Please note that all values here are machine-learned estimates of the indicated method's results, not actual calculations or measurements. Some random noise has been added.

Based on surrogate r2SCAN+rVV10, the relaxed adhesion energy (work per area to split the interface, minimized over which surface keeps the impurity) for the CuAu(101)/4H-type SiC(10-10) interface with 1.1e15 atoms/cm² of sulfur (remark: this method failed its lab check) is estimated at 0.6 J m⁻².
The surrogate hybrid DFT (HSE06) number for the binding energy (positive if they attract) (between neutral defects) of the Co(Si)-Ga(Ge) complex in zinc-blende GeSi (ordered alloy) is 0.1 eV.
Our surrogate DFT (r2SCAN) estimate of the segregation energy (best interface site versus semiconductor bulk, negative values favour pile-up) for substitutional zinc on the Si site at an interface site in the Rh (fcc)/Si(111) stack (remark: an idealized interface) is -2.1 eV.
With surrogate DFT (r2SCAN), the interfacial segregation energy (energy at the preferred interface site, taking the semiconductor interior as zero) for zirconium at an interstitial site at the buried interface of W-covered Ge(100) (remark: an idealized interface) is about -2.7 eV.
The association energy (> 0 is attractive) for neutral defects for the Ni_i–Au_i pair in 2H-tungsten disulphide (P63/mmc, #194), according to surrogate hybrid DFT (HSE06), is about 0.79 eV.
What does surrogate DFT (r2SCAN) give for the interface segregation energy (referenced to the dopant inside the semiconductor, negative if the best interface site attracts it) of indium at a site normally held by Si at the interface that Si(100) forms with Ti2In5 (relaxed from COD 7222709) (remark: an idealized interface)? -1.63 eV.
[surrogate hybrid DFT (HSE06)] The pair binding energy (neutral pair from neutral constituents, positive = bound) for the Au_Ge–Cᵢ center in zincblende SiGe (F4̄3m, cubic, alloy with ordered site occupancy) is 1.4 eV.
Checked the surrogate r2SCAN+rVV10 interfacial work of separation (both surfaces relaxed, impurity retained by the one that binds it more strongly) for AlPO4(10-12) covered first with oxygen at 0.77 monolayer coverage and then with Pb(111) (remark: this method failed a lab check: a work of adhesion's change between two substrates) and got about 0.5 J m⁻².
Evaluating the impurity-modified work of separation for the Mo(110)/Mo-terminated SrMoO3(001) interface with boron at an areal density of 4.8 nm^-2 (remark: this method has passed no lab check, and failed one on pairs that react) with surrogate r2SCAN+rVV10 gives about 3.71 J m⁻².
We consider a single hydrogen interstitial at the interface between a-B0.9Hf0.1O1.55 and Si(100) (remark: an idealized interface; a learned potential made the glass), for which the surrogate DFT (r2SCAN) segregation energy (dopant energy at the best interface site minus that inside the semiconductor) is -0.40 eV.
With exchange and correlation described by surrogate hybrid DFT (HSE06), the binding energy (neutral pair from neutral constituents, energy cost of separating the pair) for Cu on Si's site next to Ni on Si's site in zinc-blende SiGe (F-43m, an ordered alloy) is 0.2 eV.
The surrogate hybrid DFT (HSE06) incremental interstitial binding energy for the defect in germanium made by adding an extra gold atom between lattice sites to the dopant-decorated vacancy Al3V (remark: all defects neutral) is 4.5 eV.
